Machine-learning estimates, not calculations

At the ML-predicted DFT (r2SCAN) level, interstitial lanthanum (La<sub>i</sub>) diffusion in ordered zinc-blende SiGe [F-43m, No. 216] (+3 charge state) shows a migration barrier of 1.46 eV.